- orthorhombic chromium monoboride (010)/tetragonal zinc cyanamide (110) stack: ML-r²SCAN+rVV10 with HSE06 band edges (remark: this method failed a lab check) ΦBn 2.43 eV
- NpCa2K3O6 (#12): ML-DFT-HSE06 estimated bandgap energy 3.17 eV
- NbFeSn (F-43m), (331) surface: ML-DFT-r2SCAN surface energy 1.91 J/m^2
- Au3Ag3In10Cd2S20 (#2), Rh(In) defect: ML-r²SCAN+rVV10 with HSE06 band edges (remark: further charges may be stable) ε(0/−) − Ev 0.92 eV
- interface of silver niobate with lead titanate, (001) orientation, at the in-plane lattice constant of LaGaO3: an ML model of a dielectric-dependent hybrid with spin–orbit coupling (remark: this method failed a lab check) CBO (PbTiO3 relative to AgNbO3) 0.50 eV
- Al4Y4Pr12Si9Ge3 (#38): ML-DFT-r2SCAN (remark: 4f levels left out) estimated bandgap energy 0.00 eV
- Ti host with Ca solute at T = 400 K: ML-DFT-r2SCAN Gibbs free energy of grain boundary segregation -0.36 eV
- In6Y13BTe18 (#139): ML-r²SCAN+rVV10 heat of formation -1.30 eV per atom
- Al0.0625Ga0.9375As0.625P0.375/Al0.75Ga0.25P0.875Sb0.125 on GaAs(001): ML-HSE06 with spin–orbit coupling (remark: this method failed a lab check) CBO (Al0.75Ga0.25P0.875Sb0.125 relative to Al0.0625Ga0.9375As0.625P0.375) -0.36 eV
- Mo2PaCaO8 (#82): ML-r²SCAN+U, with HSE06's ε∞ static dielectric constant κ 21.5
- AlGaGe2As2 (C2/m): ML-vdW-DF3-opt2 estimated bandgap energy 0.26 eV
- Cd2AsAt (#38): ML-DFT-HSE06 estimated bandgap energy 0.85 eV
- amorphous (SiO2)0.773(Al2O3)0.196(Sc2O3)0.031: ML-DFT-r2SCAN (remark: a learned potential made the glass) formation energy -3.00 eV per atom
- InSiSe3 (#160), temperature: 300 K: ML-r²SCAN+rVV10 κL (isotopically pure) 4.3 W/(m·K)
- Mg2Ge3O8 (#186), (10-10)-oriented surface: ML-r²SCAN+U surface energy 1.36 J/m^2
- C4H7AgN2O3 (#20), (110)-oriented surface: an ML model of the study of adsorption in HSE06+D4 (starting from r²SCAN's structures) E_ads of H2O (HSE06+D4) -0.72 eV